VScO3 [Imma, no. 74]
functional: ML-r2SCAN+U shifted to the HSE06 gap
Δn(589 nm): 0.150

WAl2CoO8 [Cmmm, no. 65]
functional: ML-r2SCAN+U shifted to the HSE06 gap
Δn(589 nm): 0.50

SiY2CrO6 [P1, no. 1]
functional: ML-r2SCAN+U shifted to the HSE06 gap
Δn(589 nm): 0.059

GdK2InO4 [P-3m1]
functional: ML-r2SCAN shifted to the HSE06 gap
Δn(589 nm): 0.078

Mo6ZnV2RaS9O10 [P2_1/c, no. 14]
functional: ML-r2SCAN shifted to the HSE06 gap
Δn(589 nm): 0.82

Sc2GeS5 [Pmmn, no. 59]
functional: ML-r2SCAN+rVV10 shifted to the HSE06 gap
Δn(589 nm): 0.209

Cs3KSe4 [Immm]
functional: ML-r2SCAN+rVV10 shifted to the HSE06 gap
Δn(589 nm): 0.41

MoSnTl3O2F11 [Pc, no. 7]
functional: ML-r2SCAN shifted to the HSE06 gap
Δn(589 nm): 0.136